Properties predicted by machine learning for materials that may not exist:

We ran ML-r²SCAN+rVV10 on amorphous Zn34Ga9S57 (remark: a learned potential made the glass) and found that its formation energy per atom is -0.78 eV/atom.

When a-Ga5Ge12In4Te79 is calculated with ML-r²SCAN+rVV10 (remark: a learned potential made the glass), the formation energy per atom is 0.00 eV/atom.

When B15Fe69Zr16 metallic glass is calculated with ML-r²SCAN (remark: a learned potential made the glass), the formation energy per atom is 0.00 eV/atom.

When amorphous As9Mg40S51 is calculated with ML-r²SCAN+rVV10 (remark: a learned potential made the glass), the formation energy per atom is -1.28 eV/atom.

We ran ML-r²SCAN on amorphous Al90P10 (remark: a learned potential made the glass) and found that its formation energy per atom is -0.04 eV/atom.

When a-Zn0.61Ga0.3Si0.09O1.24 is calculated with ML-r²SCAN+rVV10 (remark: a learned potential made the glass), the formation energy per atom is -1.88 eV/atom.

We ran ML-r²SCAN+rVV10 on a-Si0.9B0.1OxNy (N/(N+O) = 0.4) (remark: a learned potential made the glass) and found that its formation energy per atom is -2.06 eV/atom.

We ran ML-r²SCAN+rVV10 on a-Si0.57Ga0.37Sr0.06OxNy (N/(N+O) = 0.5) (remark: a learned potential made the glass) and found that its formation energy per atom is -1.72 eV/atom.

When amorphous Al72Sr17Si11 oxynitride with 43% N is calculated with ML-r²SCAN+rVV10 (remark: a learned potential made the glass), the formation energy per atom is -2.36 eV/atom.

We ran ML-r²SCAN+rVV10 on a-Nb0.65Ti0.35O2.325 (remark: a learned potential made the glass) and found that its formation energy per atom is -2.99 eV/atom.

We ran ML-r²SCAN+rVV10 on a-Ge0.66Hf0.22Lu0.12OxNy (N/(N+O) = 0.27) (remark: a learned potential made the glass) and found that its formation energy per atom is -1.95 eV/atom.

We ran ML-r²SCAN+rVV10 on a-As44Ge35Se21 (remark: a learned potential made the glass) and found that its formation energy per atom is 0.02 eV/atom.

We ran ML-r²SCAN+rVV10 on a-Al0.63La0.24Hf0.13OxNy (N/(N+O) = 0.13) (remark: a learned potential made the glass) and found that its formation energy per atom is -3.15 eV/atom.

When a-Sn0.58Ge0.24In0.18O1.91 is calculated with ML-r²SCAN+rVV10 (remark: a learned potential made the glass), the formation energy per atom is -1.73 eV/atom.

When amorphous Ni58H42 at 1.927 g/cm³ is calculated with ML-r²SCAN+rVV10 (remark: a learned potential made the glass), the formation energy per atom is 0.12 eV/atom.

We ran ML-r²SCAN+rVV10 on a-Ta0.94Zr0.06O2.47 (remark: a learned potential made the glass) and found that its formation energy per atom is -3.06 eV/atom.